1. (ZnO)₀.₆₂(SnO₂)₀.₂₄(TiO₂)₀.₁₄ glass: ML-r2SCAN+rVV10 (remark: a learned potential made the glass) formation energy per atom -1.92 eV/atom
2. Cu₂SiS₃ in No. 44, Hᵢ defect: an ML model of the study of a defect (r2SCAN, against HSE06's band edges) (remark: further charges may be stable) defect formation energy at mid-gap under the most favorable growth conditions 1.75 eV
3. ordered BiSe₀.₅S₁.₅ in No. 36: ML-r²SCAN m_h* 0.89 m0
4. wurtz-stannite Ag₂CdGeS₄, Al(Ge) defect: ML-DD-RSH-CAM (remark: further charges may be stable) trap level E_t − E_v (0/-1) 0.33 eV
5. NbTe₂Br₂ homobilayer: ML-r2SCAN+rVV10 (remark: this method failed a lab check) ideal work of separation 0.239 J/m^2
6. glassy W₆₄Pt₁₁P₂₅: ML-r²SCAN (remark: a learned potential made the glass) material density 15.75 g/cm^3
7. BiSiTe₃ in No. 148, Si(Bi) defect: ML-r2SCAN+rVV10 with HSE06 band edges (remark: further charges may be stable) trap level E_t − E_v (+1/0) 0.45 eV
8. (Al₂O₃)₀.₇₈(Sc₂O₃)₀.₂₂ glass: ML-r²SCAN (remark: a learned potential made the glass) zero-frequency dielectric constant 10.7